Estimates, from a fitted model

For each compound: ML-estimated energy gap [electronvolts]; ML-estimated thermal conductivity κ [W/m·K]; ML-estimated Debye θ [kelvin]; ML-estimated ΔH_f [eV per atom]
Gd(GaS2)3 = 2.80 1.20 285 -1.3
Eu<sub>0.8</sub>Sr<sub>0.2</sub>BaSF = 1.51 1.56 235 -3.0
Hf<sub>0.03</sub>Zr<sub>0.97</sub>Se<sub>2</sub> = 1.12 5.4 218 -1.5
IrTiCs<sub>2</sub>O<sub>5</sub> = 1.38 1.50 228 -2.1
Ge<sub>0.25</sub>Si<sub>0.75</sub>Cl<sub>4</sub> = 5.57 0.96 160 -1.3
TaRbSb<sub>2</sub>S<sub>7</sub> = 1.71 0.80 186 -0.72
ErYS<sub>3</sub> = 2.42 1.59 295 -2.4
Ga<sub>0.78</sub>In<sub>0.22</sub>As<sub>0.173</sub>Sb<sub>0.827</sub> = 0.54 4.82 257 -0.22
InP<sub>0.85</sub>Sb<sub>0.15</sub> = 0.99 10.3 276 -0.30
Ba<sub>5</sub>Te<sub>2</sub>S<sub>9</sub> = 2.24 0.94 203 -1.6
In<sub>2</sub>Na<sub>2</sub>SiSe<sub>6</sub> = 2.64 0.94 176 -0.9
Ga<sub>0.76</sub>In<sub>0.24</sub>P = 2.22 19.8 400 -0.48
Ba<sub>2</sub>Na<sub>0.25</sub>K<sub>0.75</sub>Cu<sub>3</sub>S<sub>5</sub> = 0.59 0.66 250 -1.2
Ag<sub>2</sub>Al<sub>6</sub>BaTe<sub>16</sub>Sb<sub>2</sub> = 0.94 0.493 168 -0.53
Cu<sub>1.95</sub>ZnSn<sub>0.0185</sub>Ge<sub>0.3515</sub>Si<sub>0.64</sub>Se<sub>4</sub> (Pc) = 1.72 1.67 270 -0.49
Al<sub>0.27</sub>Ga<sub>1.73</sub>O<sub>3</sub> = 5.15 7.9 583 -2.4
CdTlP<sub>3</sub>O<sub>9</sub> = 5.11 1.62 338 -2.2
RbSe<sub>4</sub>SiYb = 1.72 0.96 164 -1.4
Ti0.57Sn0.43O2 = 3.34 10.2 651 -2.7
Bi<sub>6</sub>Sr<sub>4</sub>O<sub>13</sub> = 2.77 1.30 234 -2.0
Rb2Zn3(B4O7)4 = 6.05 5.5 607 -2.6
SrSb<sub>2</sub>P<sub>2</sub>O<sub>11</sub> = 4.15 2.94 417 -2.3
strontium gallium sulfide = 3.98 2.10 290 -1.4
SiAs<sub>0.95</sub>P<sub>0.05</sub> = 1.55 14.7 287 -0.20
In<sub>5.23</sub>Bi<sub>20.77</sub>S<sub>38</sub> = 1.08 0.70 196 -0.39
Cs<sub>2.7</sub>Rb<sub>0.3</sub>Sb<sub>2</sub>I<sub>9</sub> (P-3m1) = 1.99 0.274 110 -1.0
Cs<sub>0.98</sub>Rb<sub>0.02</sub>SmCdSe<sub>3</sub> = 2.47 0.77 162 -1.6
WAlNaSe<sub>2</sub>O<sub>9</sub> = 4.13 1.62 355 -1.9
CsPb<sub>0.52</sub>Sn<sub>0.48</sub>I<sub>3</sub> (Pnma) = 1.36 0.250 113 -1.0
La<sub>2</sub>Si<sub>9</sub>N<sub>14</sub> = 4.66 8.0 727 -1.4
Ca<sub>3</sub>Sb<sub>1.7</sub>Bi<sub>0.3</sub>Te<sub>6</sub> = 0.71 0.74 192 -1.0
Al<sub>0.2</sub>In<sub>0.8</sub>Sb = 0.55 4.87 218 -0.18